Machine-learning estimates, not calculations

Crystal, Case, Theory, Eb (positive means attraction) for (As_O-Y_Al)³⁺ formed from As_O³⁺ + Y_Al⁰ [eV]
alpha-Al2O3, defect pair of an Y atom occupying an Al lattice site and an As atom occupying an O lattice site, surrogate HSE06, 0.97